Sr3In2S6 (I4/mmm), diffusion of interstitial sulfur, ion charge: -2, path: the easiest by ML-HSE06 on a learned potential's paths → migration barrier 0.57 eV